Output of a DFT surrogate for real and hypothetical materials (not simulated directly)

Task: estimate the ML-r2SCAN meta-GGA result for NiTi on an a-ZrO$_2$ substrate, with 7 O/nm² at the interface (remark: a learned potential made the glass; this method failed a lab check).
Answer: metal gate effective work function 3.80 eV

Task: estimate the ML-r2SCAN meta-GGA result for crystalline Mo$_3$Ta on an a-HfO$_2$ substrate (remark: a learned potential made the glass; this method failed a lab check).
Answer: metal gate effective work function 3.91 eV

Q: What does ML-r2SCAN meta-GGA give for crystalline trinickel aluminide on an a-ZrO$_2$ substrate (remark: a learned potential made the glass; this method failed a lab check)?
A: The metal gate effective work function is 4.25 eV.

Q: What does ML-r2SCAN meta-GGA give for crystalline ReW on an a-Al$_2$O$_3$ substrate, with 7 O/nm² at the interface (remark: a learned potential made the glass; this method failed a lab check)?
A: The metal gate effective work function is 5.28 eV.

Q: What does ML-r2SCAN meta-GGA give for Pt$_3$Ca on an a-ZrO$_2$ substrate, with 4.5 O/nm² at the interface (remark: a learned potential made the glass; this method failed a lab check)?
A: The metal gate effective work function is 4.82 eV.

Q: What does ML-r2SCAN meta-GGA give for largely disordered Zr$_3$Zn on an a-ZrO$_2$ substrate (remark: a learned potential made the glass; this method failed a lab check)?
A: The metal gate effective work function is 3.65 eV.

Q: What does ML-r2SCAN meta-GGA give for NbTa on an a-ZrO$_2$ substrate, with 4.5 O/nm² at the interface (remark: a learned potential made the glass; this method failed a lab check)?
A: The metal gate effective work function is 3.92 eV.

Task: estimate the ML-r2SCAN meta-GGA result for TlPt on an a-Al$_2$O$_3$ substrate (remark: a learned potential made the glass; this method failed a lab check).
Answer: metal gate effective work function 4.10 eV

Task: estimate the ML-r2SCAN meta-GGA result for Sc$_3$Nb on an a-ZrO$_2$ substrate (remark: a learned potential made the glass; this method failed a lab check).
Answer: metal gate effective work function 3.59 eV

Q: What does ML-r2SCAN meta-GGA give for MoNb on an a-SiO$_2$ substrate (remark: a learned potential made the glass; this method failed a lab check)?
A: The metal gate effective work function is 3.93 eV.

Task: estimate the ML-r2SCAN meta-GGA result for GaTi on an a-Al$_2$O$_3$ substrate, with 7 O/nm² at the interface (remark: a learned potential made the glass; this method failed a lab check).
Answer: metal gate effective work function 4.49 eV

Task: estimate the ML-r2SCAN meta-GGA result for Cr$_3$Ta on an a-Al$_2$O$_3$ substrate (remark: a learned potential made the glass; this method failed a lab check).
Answer: metal gate effective work function 3.98 eV